La3Cu4In7 (C2/m) by ML-r2SCAN → estimated E_gap 0.00 eV
a-Ge₁₄Te₁₈S₆₈ by ML-r2SCAN (remark: a learned potential made the glass) → static k value 8.9
Ba3PdSn3 (C2/m) by ML-r2SCAN → B0 34.2 GPa
GaScSeTe₂(1 1 1̄) (P2₁/c), from the bulk band edges by ML-HSE06 → ionization energy 5.60 eV